formula & space group & theory & result \\
\hline
trigonal Ce$_{2}$Pa$_{3}$SbO$_{12}$ & P$\bar{3}$m1 & ML-r2SCAN+U & plasma frequency 0.48 eV \\
triclinic Nb$_{9}$Pt$_{7}$P$_{6}$ & P$\bar{1}$ & ML-r2SCAN & plasma frequency 2.08 eV \\
tetragonal Ca$_{5}$MgGa$_{2}$ & I4/mcm & ML-r2SCAN & plasma frequency 2.57 eV \\
cubic V$_{6}$CoGa & Pm$\bar{3}$ & ML-r2SCAN, from the Fermi surface & mean plasma frequency 2.81 eV \\
trigonal Ca$_{6}$MgTiInRu$_{2}$ & P$\bar{3}$m1 & ML-r2SCAN & plasma frequency 2.63 eV \\
trigonal NdPa$_{2}$O$_{6}$ & P$\bar{3}$m1 & ML-r2SCAN & plasma frequency 1.39 eV \\
cubic Er$_{4}$Ga$_{2}$Re$_{2}$GeC$_{4}$ & I$\bar{4}$3m & ML-r2SCAN & plasma frequency 1.89 eV \\
orthorhombic Ac$_{3}$Zn$_{4}$Bi$_{4}$ & Immm & ML-r2SCAN+rVV10 & plasma frequency 2.96 eV \\
hexagonal MnFeCoSb$_{3}$ & P6$_{3}$mc & ML-r2SCAN & plasma frequency 3.27 eV \\
tetragonal LaPd$_{2}$Nb$_{2}$ & P4/mbm & ML-r2SCAN & plasma frequency 3.49 eV \\
tetragonal ScZrRuRh & P4mm & ML-r2SCAN & plasma frequency 3.56 eV \\
tetragonal Ba$_{4}$AgRu$_{3}$ & P4/mmm & ML-r2SCAN & plasma frequency 3.09 eV \\
trigonal V$_{2}$Ag$_{3}$Ge$_{4}$ & P$\bar{3}$m1 & ML-r2SCAN & plasma frequency 3.01 eV \\
tetragonal Cu$_{9}$Ni$_{12}$As$_{4}$Pd$_{3}$Rh$_{4}$ & I4/mmm & ML-r2SCAN & plasma frequency 3.44 eV \\
Sc2MnGa & Fm-3m & ML-r2SCAN & plasma frequency 4.11 eV \\
tetragonal Pd$_{5}$Te$_{4}$ & I4/m & ML-r2SCAN & plasma frequency 3.87 eV \\
tetragonal NiAu$_{9}$In$_{2}$ & P4/mmm & ML-r2SCAN & plasma frequency 5.89 eV \\
orthorhombic V$_{12}$Ti$_{3}$P & Pmmm & ML-r2SCAN & plasma frequency 2.53 eV \\
tetragonal LaNb$_{2}$Ir$_{3}$ & P4/mmm & ML-r2SCAN & plasma frequency 4.43 eV \\
monoclinic La$_{4}$MnCoNiPt & P2$_{1}$/m & ML-r2SCAN & plasma frequency 2.16 eV \\
Ca2Zr2Pd & R-3m & ML-r2SCAN & plasma frequency 2.58 eV \\
trigonal ScZrPBa & P$\bar{3}$m1 & ML-r2SCAN & plasma frequency 2.11 eV \\
orthorhombic Mn$_{5}$Fe$_{5}$Si$_{6}$ & Amm2 & ML-r2SCAN & plasma frequency 2.78 eV \\
SrAgZnIn2 & I-4m2 & ML-r2SCAN & plasma frequency 5.89 eV \\